Estimates for ideal, clean interfaces

| formula | method | remark | interfacial work of separation [J/m²] |
|---|---|---|---|
| CdTe(111)A/Rb2O(111) junction | surrogate r2SCAN+rVV10 | - | 0.84 |
| P4/mmm CuAu(101) on R-3m Ti8C5(01-12) | surrogate r2SCAN+rVV10 | - | 2.76 |
| cubic ZnS(110)/NaLuS2(0001) junction | surrogate r2SCAN+rVV10 | - | 0.26 |
| HfSi2(010)/Ti2N(111) junction | surrogate r2SCAN+rVV10 | - | 4.21 |
| Ir(111) on PtSi(111) (MnP type) | surrogate r2SCAN+rVV10 | this method has passed no lab check, and failed one on pairs that react | 3.63 |
| Fm-3m ThSe(100) on Fm-3m PbTe(100) | surrogate r2SCAN+rVV10 | this method failed a lab check: work of separation | 0.9 |
| MoC(10-10)/ZrW2(110) junction | surrogate r2SCAN+rVV10 | - | 5.34 |
| I-42d CuInS2(103) on P63/mmc AgCoO2(0001) | surrogate r2SCAN+rVV10 | - | 1.64 |
| Ba2Nb5O9(001)/WN(10-10) junction | surrogate r2SCAN+rVV10 | - | 2.62 |
| Pm-3m TiIr3(110) on Pnma CaSnO3(010) | surrogate r2SCAN+rVV10 | this method failed a lab check: work of separation | 2.91 |
| CuS(0001)/Nb3Au(111) junction | surrogate r2SCAN+rVV10 | - | 4.17 |
| Si2N2O(110)/K3AuO(110) junction | surrogate r2SCAN+rVV10 | - | 1.29 |
| I4/mcm Pt3Ge(112) on Cmce BaB2Se6(001) | surrogate r2SCAN+rVV10 | this method failed a lab check: work of separation | 1.05 |
| Sb(0001)/Li2CeP2(0001) junction | surrogate r2SCAN+rVV10 | this method failed a lab check: work of separation | 0.4 |
| AgScSe2(0001)/Cu2CdSiSe4(010) junction | surrogate r2SCAN+rVV10 | - | 0.75 |
| cubic CuI(100)/SnF3(100) junction | surrogate r2SCAN+rVV10 | - | 0.39 |
| TiSi2(010) (Cmcm)/CuGaS2(103) junction | surrogate r2SCAN+rVV10 | this method failed a lab check: work of separation | 1.91 |
| P63/mmc Cr2AlC(0001) on Pm-3m YbPd(111) | surrogate r2SCAN+rVV10 | - | 3.45 |
| Ta2GaC(0001)/Bi(0001) junction | surrogate r2SCAN+rVV10 | - | 1.58 |
| VP(10-10)/LuNiSb(100) junction | surrogate r2SCAN+rVV10 | this method failed a lab check: work of separation | 2.43 |
| CaWO4(101)/ZnSiN2(120) junction | surrogate r2SCAN+rVV10 | - | 1.19 |
| V3Sb(110)/AlF3(01-12) junction | surrogate r2SCAN+rVV10 | this method failed a lab check: work of separation | 1.04 |
| ThO2(111)/AlP(111)A junction | surrogate r2SCAN+rVV10 | - | 1.63 |
| WN(10-10)/AlTi4N3(0001) junction | surrogate r2SCAN+rVV10 | - | 4.95 |
| hexagonal NbN(10-10)/SrAs(10-10) junction | surrogate r2SCAN+rVV10 | this method failed a lab check: work of separation | 1.33 |
| LiPd(10-10)/RbTmS2(0001) junction | surrogate r2SCAN+rVV10 | this method failed a lab check: work of separation | 0.38 |
| P42/mnm CrO2(100) on F-43m LuNiSb(100) | surrogate r2SCAN+rVV10 | this method failed a lab check: work of separation | 2.62 |
| Ag5SbS4(010)/Ca2PI(0001) junction | surrogate r2SCAN+rVV10 | - | 0.37 |
| Sc5Ge3(0001)/Mo(111) junction | surrogate r2SCAN+rVV10 | - | 4.07 |
| Ru(10-10)/δ-NbN(100) junction | surrogate r2SCAN+rVV10 | - | 3.78 |
| Ag(100)/Mo3Si(100) junction | surrogate r2SCAN+rVV10 | - | 2.55 |
| NdScO3(001)/CuInSe2(110) junction | surrogate r2SCAN+rVV10 | - | 1.16 |